Within ML-hybrid DFT (HSE06), Ag8Ir8O27 [R3m] is found to have an estimated energy band gap of 0.0 eV. Within ML-DFT (r2SCAN), a dilute solid solution of palladium in Au is found to have a solution energy relative to the elemental solute of -0.3 eV. A (0 0 1) slab of ZrPd2P2 [I4/mmm, No. 139] was studied in ML-DFT (r2SCAN), where its r2SCAN-calculated adsorption energy E_ads for H2O equals -0.5 eV. Mg2ZnTe3 [P3m1, No. 156] was studied in ML-r2SCAN+rVV10, where its G equals 15 GPa. amorphous Si84Sc16 oxynitride with 23% N was studied in ML-DFT (r2SCAN) (remark: a learned potential made the glass), where its formation energy E_f equals -2.5 eV/atom. TiMo3C3 [Pm-3m, No. 221] was studied in ML-DFT (r2SCAN), where its bulk modulus B0 equals 312 GPa. CaU2CuO8 [Imma, No. 74] was studied in ML-r2SCAN+U (remark: without LO-TO splitting), where its maximum zone-center phonon frequency (no LO-TO splitting) equals 769 cm-1. Within ML-DFT (r2SCAN), MnZnAu2F14 [C2/m] is found to have a static εr of 5.5.